| crystal | symmetry | case | theory | remark | result |
|---|---|---|---|---|---|
| Ni3GaSi2 | P212121 | - | ML-DFT (r2SCAN) | - | ΔH_f -0.45 eV atom⁻¹ |
| tetragonal Ac₅Y₄Al₂Te₄Se₃ | #87 | - | ML-r²SCAN, from the Fermi surface | - | average Drude plasma frequency 2.67 eV |
| orthorhombic Ag₂SrCl₄ | #63 | (021) slab | ML-DFT (r2SCAN) | - | ionization potential (IP) 6.47 eV |
| orthorhombic Ca₃HfF₁₀ | #63 | Nb dopant on a Hf site (NbHf) | ML-hybrid DFT (HSE06) | further charges may be stable | (+/0) defect level above the top of the valence band 4.78 eV |